Properties predicted by machine learning for materials that may not exist

Q: What does ML-r2SCAN give for CoHfGe3 in #63?
A: The interband ε2 at 0.5 eV is 40.9.